These calculated values have been blurred a little, so none is exact.

Note on P on S's site next to a vacancy of Mo in 2H-MoS2 (P63/mmc) (remark: P_S–v_Mo(0) can rearrange into a lower defect; P_S–v_Mo can rearrange into a lower defect): binding energy Eb (neutral pair from neutral constituents, positive means attraction) with approximate hybrid DFT (HSE06) is about 2.12 eV.
For the segregation energy relative to bulk silicon for substitutional Zn on Ge or Si sites at the Si0.5Ge0.5/Si(001) interface (2D concentration of 1.69×10¹⁴ atoms per cm²) (remark: the alloy is an ordered stand-in), the approximate DFT (r2SCAN) value is -0.47 eV.
In approximate hybrid DFT (HSE06), the binding energy Eb (n-type limit, EF = Ec, positive means attraction) associated with the W-Mg pair (WHf–MgHf) in monoclinic hafnia (P21/c) (remark: some electrons of W_Hf(-3) may be the host's own) is about -0.47 eV.
Within approximate hybrid DFT (HSE06), the energy at the Ga site in the second atomic layer of In0.5Ga0.5As relative to the main interface site for B_Al, B_Ga or B_In at the In0.5Al0.5As/In0.5Ga0.5As(001) interface (2D concentration of 1.44×10¹⁴ atoms per cm²) comes to about 0.02 eV.
We report the approximate r²SCAN (VASP, on a learned potential's structure, cutoff ev: 450, mesh ang: 32, semicore: True) grain boundary segregation energy per defect for the Mo Σ3(111) GB with interstitial C at site 1 as -2.1 eV.
For the energy of the highest-lying transition state in which the impurity atom moves of V(O)-mediated S(O) diffusion in β-gallium(III) oxide (+2 charge state), approximate hybrid DFT (HSE06) yields about 1.30 eV.
Question: For Na_i at the Ge/Si(001) heterointerface (2D concentration of 1.69×10¹⁴ atoms per cm²), what is the energy at an interstitial site in the interface with respect to the main interfacial site in approximate DFT (r2SCAN)? Answer: -0.03 eV.
Method: approximate HSE06 + spin-orbit coupling; property: valence band discontinuity ΔEv (positive if higher in AlP); structure: AlP/Al0.8125Ga0.1875P on GaP0.875Sb0.125(110); value: about -0.2 eV.
The predicted grain boundary segregation energy per defect for the Ru (11-21) grain boundary with O at interstitial site 1, using approximate r²SCAN (Ansatz, on a learned potential's structure, grain ang: 13, mesh ang: 32, relaxed ang: 9), is -0.83 eV.
Within approximate r²SCAN+rVV10 with HSE06 band edges, the conduction band discontinuity ΔEc (positive if higher in Ba3SiO5) for a film of tetragonal tribarium silicate (112) on cubic lithium iodide (110) comes to 0.53 eV.
Checked the approximate hybrid DFT (HSE06) valence band discontinuity ΔEv (positive if higher in Ge) for the interface between Ge and the Si(110) substrate and got 1.0 eV.
Property: conduction band discontinuity ΔEc (positive if higher in SbI3); system: a film of rhombohedral antimony triiodide (01-12) on tetragonal copper indium diselenide (101); approximate r²SCAN+rVV10 with HSE06 band edges value: 0.62 eV.
Next is Sc_Ga at the InAs/GaSb(001) interface (2D concentration of 1.33×10¹⁴ atoms per cm²), where approximate hybrid DFT (HSE06) puts the impurity segregation energy (interface minus bulk GaSb) at about -0.02 eV.
Within the approximate r²SCAN+rVV10 with HSE06 band edges approximation, the conduction band discontinuity ΔEc (positive if higher in Zn2SnO4) for a film of orthorhombic zinc orthostannate (001) [spinel (100)] on monoclinic AlWO4(20-1) takes the value about 1.4 eV.
Evaluating the binding energy Eb (neutral pair from neutral constituents, positive means attraction) for the P-Mg pair (PSi–MgSi) in quartz (silica) (P3221) (remark: the host may rearrange around Mg_Si(0)) with approximate hybrid DFT (HSE06) gives about 5.88 eV.
The short answer is that the approximate DFT (r2SCAN) energy of the highest-lying transition state in which the impurity atom moves for V(Te)-mediated Cl(Te) diffusion in CdTe (cadmium telluride) (+3 charge state) (remark: The guest and the vacancy have formal charges of one sign, so they may repel, and be kept together only by the definition; The lowest form's or the saddle's largest moves, in the smaller cell and then in HSE06, add up to over 0.8 Å, so HSE06's value is less sure) is 0.2 eV.
Within approximate r²SCAN (Ansatz, relaxing), the grain boundary segregation energy per defect for a Ru (20-21) grain boundary with O at interstitial site 1, B at interstitial site 3 and substitutional O at the loose site comes to about -1.70 eV.
Within approximate hybrid DFT (HSE06), the binding energy Eb (neutral pair from neutral constituents, positive means attraction) for Al on Ge's site next to Si on Ge's site in rutile GeO2 (P42/mnm) comes to 0.3 eV.
